Approximate values from a learned model for materials that may not exist (not simulated directly).

amorphous Ta62Ga18Sb12W8 oxide was studied in ML-r2SCAN+rVV10 (remark: a learned potential made the glass), where its E_form equals -2.65 eV atom⁻¹.